Estimates, from a fitted model

Columns: ML-estimated band gap [electron-volts]; ML-estimated high-frequency dielectric constant
Cs2WO0.7Cl5.3 1.21 3.7
Re$_2$P$_4$O$_{13}$ 2.44 2.9
B$_6$Pd$_5$Se$_{16}$ 1.46 8
Ce$_{0.7}$Nd$_{0.3}$O$_{1.9}$ 3.17 5.2
Cs$_2$Sn$_{0.95}$Ga$_{0.05}$I$_{5.97}$ 1.21 4.6
TlNaPdF$_{2.4}$Br$_{3.6}$ 1.67 4.5
Ga$_{0.05}$In$_{0.95}$Se 1.33 7.6
Cd$_{0.75}$Eu$_{0.25}$Se 2.07 6.7
chromium trisulfide (R$\bar{3}$) 0.99 10
VCdSbO$_6$ 2.69 4.7
In$_5$Sn$_{0.8}$Si$_{0.2}$Sb$_3$Te 0.28 15
Zr0.5W1.5SN2 1.34 11
Tb$_3$Yb$_4$Tm$_3$O$_{15}$ 4.11 3.7
Eu3MgNb2O9 1.90 5.1
RbBr0.25F0.75 8.11 2.1
Ni3S4V 0.44 11
Li0.4Zn0.8Ge1.2Ga0.6N3 3.20 4.8
LaOBiTe2 0.48 18
CaScCuS3 2.18 6.7
Cd$_{0.952}$Zn$_{0.05}$S$_{0.97}$Sb$_{0.028}$ (F$\bar{4}$3m) 2.32 5.4
PtTe$_2$Cl$_{12}$ 2.08 4.2
BaAg$_2$SnTe$_4$ 0.88 9
CsMg(BO2)3 6.97 2.5
yttrium(III) telluride 1.15 9
CsGaO$_2$ 4.92 3.1
B$_7$P$_{10}$F 1.50 9
La$_2$Ni$_2$O$_3$Se$_2$ 0.92 7.3
Sr$_3$Nb$_2$ZnO$_9$ 3.83 4.4
Nb$_{0.4}$Cl$_{0.6}$ 1.01 7.8
Al$_2$Ru$_2$O$_7$ 0.84 7.2
Ba$_5$Nb$_2$Sb$_2$O$_{15}$ 3.70 4.3
Al$_{0.93}$In$_{0.07}$P 2.47 7.5